Approximate values: calculated results with some random noise added.

For the Ti₃In–a-HfO₂ interface (remark: a learned potential made the glass), the unrelaxed work of separation expected from approximate r2SCAN is 3.0 J/m2.
For TiS₂/ML antimonene, approximate r2SCAN+rVV10 gives the unrelaxed work of separation W_sep as about 0.06 J/m2.
Approximate r2SCAN unrelaxed work of separation for Ir3Ti on amorphous SiO2 (remark: a learned potential made the glass): about 1.17 J/m2.
This section concerns the crystalline Hf₃ScN₄–a-ZrO₂ interface, interfacial oxygen 2 nm⁻² (remark: a learned potential made the glass), whose unrelaxed work of separation in approximate r2SCAN is about 4.6 J/m2.
Within the approximate r2SCAN+rVV10 approximation, the unrelaxed work of separation W_sep for ZrSiTe/ML WSSe (Se side down) takes the value 0.46 J/m2.
The value we adopt for the approximate r2SCAN+rVV10 unrelaxed work of separation W_sep of Nb (100)/ML SnS₂ (remark: the sheet didn't stay whole) is 8.96 J/m2.
The approximate r2SCAN functional places the unrelaxed work of separation for the NiW–a-SiO₂ interface (remark: a learned potential made the glass) at 1.3 J/m2.
The approximate r2SCAN value of the unrelaxed work of separation for the IrV–a-Al₂O₃ interface (remark: a learned potential made the glass) is 2.4 J/m2.
Based on approximate r2SCAN+rVV10, the unrelaxed work of separation W_sep for ZrSiS/ML SnS is estimated at about 0.38 J/m2.
Property: unrelaxed work of separation W_sep; system: Au (110)/ML GeS; approximate r2SCAN+rVV10 value: about 1.1 J/m2.
Turning to the crystalline Zr₃TaN₄–a-Al₂O₃ interface, interfacial oxygen 4.5 nm⁻² (remark: a learned potential made the glass), the approximate r2SCAN unrelaxed work of separation amounts to about 4.53 J/m2.
[approximate r2SCAN+rVV10] The unrelaxed work of separation W_sep for monolayer ZrNCl on HfN(100) is 1.6 J/m2.
